Estimates, from a fitted model

Columns: ML-estimated band gap [electronvolts]; ML-estimated formation energy [eV/atom]; ML-estimated Debye temperature [K]; ML-estimated incompressibility [GPa]; ML-estimated atomic volume [Å³]
Ba<sub>0.6</sub>Ca<sub>1.4</sub>TeS<sub>3</sub>: 2.11, -1.5, 250, 41.0, 26
hexagonal Cd<sub>0.62</sub>Ni<sub>0.38</sub>O [P6<sub>3</sub>mc]: 1.98, -1.3, 350, 155, 11.5
In<sub>2</sub>Se<sub>2.63</sub>Te<sub>0.37</sub>: 1.56, -0.60, 166, 25.9, 30
Cs<sub>0.7</sub>K<sub>0.3</sub>GeB<sub>3</sub>O<sub>7</sub>: 5.58, -2.5, 438, 53, 13.2
Li<sub>1.8</sub>Ag<sub>0.2</sub>IrO<sub>3</sub>: 0.33, -1.5, 387, 118, 9.6
cubic Cs<sub>2.55</sub>Rb<sub>0.45</sub>As [Fm-3m]: 0.97, -0.49, 114, 14.7, 43
hexagonal MgZnO<sub>3</sub> [P6<sub>3</sub>cm]: 4.12, -1.9, 571, 147, 10.2
Rb2SnIBr5: 2.20, -1.3, 120, 12.2, 36
cubic Mg<sub>0.8</sub>Ca<sub>0.2</sub>O [Fm-3m]: 7.10, -3.1, 818, 145, 10.3
GaSb<sub>0.78</sub>As<sub>0.22</sub>: 0.65, -0.25, 282, 60, 27
AgRb<sub>2</sub>Sb<sub>3</sub>Se<sub>6</sub>: 1.34, -0.56, 154, 21.8, 31
ZrCs<sub>2</sub>I<sub>5</sub>Br: 2.30, -1.5, 110, 11.5, 42
AlInZnS<sub>4</sub>: 3.46, -1.1, 304, 48.6, 22
HgAg<sub>2</sub>GeS<sub>4</sub>: 1.82, -0.30, 204, 55, 23
LaV<sub>0.8</sub>As<sub>0.2</sub>I<sub>5</sub>O<sub>16</sub>: 3.29, -1.0, 246, 37.4, 15.5
NbBi(SeO4)2: 3.12, -1.5, 310, 45.7, 14.5
Ag<sub>2</sub>BaSiSe<sub>4</sub>: 1.79, -0.9, 178, 42.3, 26
LaFTe: 1.76, -3.0, 265, 71, 24
SnCu<sub>4</sub>Cd<sub>2</sub>Ge<sub>3</sub>S<sub>11</sub>: 1.88, -0.50, 280, 63, 21
Y<sub>0.97</sub>In<sub>0.03</sub>SiAgS<sub>4</sub>: 3.05, -1.3, 278, 53, 22
P<sub>0.04</sub>V<sub>1.96</sub>O<sub>3</sub>: 0.49, -2.6, 599, 191, 10.0
Zn3SbH3S2O11 [P-1]: 4.57, -1.5, 334, 48.3, 11.5
Nd<sub>2</sub>Hf<sub>0.98</sub>Te<sub>0.02</sub>S<sub>5</sub>: 1.57, -2.2, 292, 86, 21
GaTe<sub>1.75</sub>Se<sub>0.25</sub>: 1.05, -0.40, 195, 30.1, 30
Ag3SbSe1.8S1.2: 1.67, -0.19, 120, 27.0, 23
Mn(BrO3)2: 2.60, -0.43, 247, 21.5, 15.1
Ce<sub>3</sub>Sb<sub>4</sub>Pt<sub>3</sub>: 0.17, -1.2, 237, 97, 24
Sm<sub>2</sub>C<sub>3</sub>N<sub>6</sub>: 3.59, -0.8, 378, 92, 13.9
P3Os2: 1.03, -0.50, 473, 230, 14.5
Sn<sub>3</sub>La<sub>2</sub>RbBr<sub>13</sub>: 3.34, -1.6, 141, 19.4, 32
NiGa<sub>4</sub>MgO<sub>8</sub>: 4.08, -2.3, 574, 196, 10.2
Mn<sub>0.92</sub>Zn<sub>0.08</sub>Fe<sub>2</sub>O<sub>4</sub>: 1.61, -1.8, 509, 160, 10.9